Neural-network predictions for known or invented materials

## ZrH2(101)/AlNbO4(001) interface
ML-r²SCAN+rVV10 with HSE06 band edges results
remark: this method failed a lab check
electron barrier: 0.49 eV

## Ga4Cu3LiS8 (No. 81)
ML-r²SCAN+rVV10 results
estimated band gap: 1.59 eV

## Si0.03125Ge0.96875/GaAs0.8125P0.1875 on Ge(001)
ML-HSE06 with spin–orbit coupling results
remark: this method failed a lab check
hole barrier from the first layer into the second: 0.57 eV

## Cu3Au(100)/BaGeF6(10-10) interface
ML-r²SCAN+rVV10 with HSE06 band edges results
remark: this method failed a lab check
electron barrier: 1.93 eV

## Sb(0001)–1L GeSe interface
ML-r²SCAN+rVV10 results
unrelaxed work of separation: 0.36 J/m²

## Zr3Hf3Y5La2N15 (No. 2)
ML-r²SCAN results
mean electron effective mass: 0.39 electron masses

## RbCuMnS2 (I-4m2), (100) surface, from the bulk band edges
ML-HSE06 results
ionization potential: 4.82 eV

## TiHfCaSrO6 (No. 216)
ML-r²SCAN results
mean electron effective mass: 0.78 electron masses

## molybdenum digermanide (MoGe2) (No. 139), neutral Ge vacancy, Ge-rich conditions
ML-r²SCAN results
formation energy: 1.63 eV

## Cs3Au3Bi2 (Ibam)
ML-r²SCAN results
remark: without LO-TO splitting
highest zone-center phonon frequency: 167 cm⁻¹

## Al2MgSiO6 (No. 146)
ML-r²SCAN results
shear modulus: 154 GPa

## SnIr4Sc3 (No. 166), neutral Sc vacancy, Sc-rich conditions
ML-r²SCAN results
formation energy: 2.94 eV

## TeSeO6 (Pnna)
ML-r²SCAN results
static dielectric constant: 10.1

## nickel iodate (Ni(IO3)2) (No. 11), (301) surface plane, from the bulk band edges
ML-r²SCAN+rVV10 results
ionization potential: 6.89 eV

## Ta2CrAlO8 (No. 44), (100) surface plane
ML-r²SCAN results
ionization potential: 6.56 eV

## AlMgPO (No. 29), substitutional Ni on the Al site
ML-DD-RSH-CAM results
remark: further charges may be stable
transition level above valence band (0/-1): 1.26 eV

## Cu3Au(111) coating on Li2CO3(001) (zabuyelite type)
ML-r²SCAN+rVV10 results
remark: this method failed a lab check
work of separation: 0.41 J/m²

## MnZnY2O6 (No. 14)
ML-r²SCAN+U and HSE06 results
electronic permittivity: 4.96

## KSSbO6 (P4122), temperature: 300
ML-r²SCAN results
mean lattice thermal conductivity with one isotope of each element at 300 K by the Boltzmann equation in r2SCAN: 1.71 W/(m K)

## Fm-3m LiF(100) on Pmmn Cu3Sn(100), fit 2
ML-r²SCAN+rVV10 results
remark: this method failed a lab check
work of separation: 0.36 J/m²

## WMnCa2O6 (No. 225), (111) surface plane
an ML model of the study of adsorption in HSE06+D4 (starting from r²SCAN's structures) results
adsorption energy of S by HSE06+D4: -0.51 eV

## TiSnRa2O6 (No. 99), substitutional Ag on the Sn site
ML-HSE06 results
remark: further charges may be stable
transition level above valence band (+1/0): 0.34 eV

## lithium ditungstate (Li2W2O7) (No. 2), substitutional Nb on the W site
ML-DD-RSH-CAM results
remark: further charges may be stable
transition level above valence band (+1/0): 2.47 eV

## Mg5La4Ca (No. 123)
ML-r²SCAN results
shear modulus: 19.1 GPa

## a-Hf-Si-Al-O (cation ratio Hf:Si:Al = 69:21:10)
ML-r²SCAN+rVV10 results
remark: a learned potential made the glass
formation energy: -3.50 eV/atom

## ScBeRbO3 (No. 2)
ML-r²SCAN and HSE06 results
electronic permittivity: 3.12

## La3MgSi5Bi6Pt3 (No. 5)
ML-r²SCAN results
shear modulus: 30.3 GPa

## arsenic telluride (As2Te3) (No. 163), (0001) surface plane
ML-r²SCAN+rVV10 results
ionization potential: 4.97 eV

## sodium tetrachloroindate (NaInCl4) (No. 13), (110) surface plane
ML-r²SCAN+rVV10 results
surface energy: 0.24 J/m²

## AgGaO(SO4) (C2/c)
ML-HSE06 results
estimated band gap: 3.92 eV

## Os7Cr3C2 (No. 187)
ML-r²SCAN results
shear modulus: 233 GPa

## SrGe2Te3 (No. 71)
ML-HSE06 results
electronic permittivity: 18.7